The ML-estimated high-frequency dielectric constant of Y0.75Tl0.25BiO3 (C2/c) is of order 4.71. As discussed, the ML-estimated optical dielectric constant of Se0.95Pr0.05O2 is 4.54.